Surrogate-model predictions for real and hypothetical materials:

Pr2LuSb3Cl18 (I4/mmm) by ML-r2SCAN+rVV10 -> DOS effective mass md* of the conduction band 3.0 m_e
Be2TeSe (P-4m2) by ML-r2SCAN -> DOS effective mass md* of the conduction band 0.52 m_e